Estimated by a model fitted to DFT

formula  symmetry  case  theory  migration barrier [eV]
diamond-cubic Ge  -  Ba interstitial migration, doubly positive  ML-estimated r²SCAN  1.36
SiC  F-43m  Hf migration by the interstitial mechanism, 3C, charge +2  ML-r²SCAN  2.05